Wherever a method is named below, the value is a machine-learned estimate of what it would give, not a calculation or measurement. Some random noise has been added.

Surrogate HSE06 puts the binding energy (neutral pair relative to its separate neutral parts, positive if bound) for one Ba atom in place of a host Ca atom paired with the H_i defect at nearest-neighbour distance in fluorite CaF2 at 1.5 eV.
Applied to a complex of the Bi_Ge substitutional defect and the Na interstitial at nearest-neighbour separation in germanium, surrogate HSE06 gives the association energy (energy released on pairing, with all species neutral) as 0.5 eV.
Property: complex binding energy (sum of the two neutral formation energies minus that of the neutral pair); system: a pair of adjacent defects in Ge comprising Hf at an interstitial site and Ru on the Ge sublattice; surrogate HSE06 value: about 2.3 eV.
The predicted interface segregation energy (lowest-energy interface site minus semiconductor bulk site) for the PdSn3/Si(110) heterointerface hosting a single vanadium interstitial (remark: an idealized interface), using surrogate r2SCAN, is -1.33 eV.
The value we adopt for the surrogate HSE06 pairing energy (isolated neutral defects minus neutral pair, positive if bound) of the nearest-neighbour configuration of substitutional vanadium on the Si site and substitutional Y in Si is 3.7 eV.
Going by surrogate HSE06, the pairing energy (isolated neutral defects minus neutral pair, positive if bound) for one Sb atom in place of a host Si atom with Sc on the Ge sublattice as its nearest neighbour in SiGe, ordered as zinc blende (the real alloy is random) should be about 1.79 eV.
Result for a pair of adjacent defects in GaN comprising Si occupying one N site and the Mo_i defect (remark: all defects neutral), surrogate HSE06 level, defect-pair binding energy: 4.50 eV.
The surrogate r2SCAN prediction for the relaxed separation energy per unit area of the In(101)/rhombohedral MoB2-type MoB2(10-14) stack with 0.60 ML of F between the layers (remark: not checked against measurements) is 0.63 J/m².
The surrogate r2SCAN prediction for the interfacial dopant segregation energy of interstitial Na at the junction of amorphous Sc0.9Al0.1O1.5 and Si(001) (remark: an idealized interface; a learned potential made the glass) is about -4.0 eV.
For vanadium at an interstitial site and Bi occupying one O site in adjacent positions in the bixbyite Sc2O3 lattice, the surrogate HSE06 neutral complex binding energy is 2.5 eV.
With the surrogate HSE06 functional, the binding energy (energy released when two neutral defects form a neutral pair) for the nearest-neighbour configuration of the Pd-on-Ge substitution and interstitial vanadium in SiGe works out to about 1.9 eV.
Here the defect-pair binding energy for the nearest-neighbour pair of substitutional B on the Si site and the B_Si substitutional defect in SiGe, ordered as zinc blende (the real alloy is random) (remark: all defects neutral) is given by surrogate HSE06 as -0.1 eV.
